# Surrogate-model predictions for real and hypothetical materials

With ML-HSE06 + SOC, we obtain for cadmium sulfide/AlₓGa₁₋ₓAs (x = 0.25), strained to GaAs (001) (remark: this method failed a lab check) an electron barrier from the first layer into the second of 0.8 eV.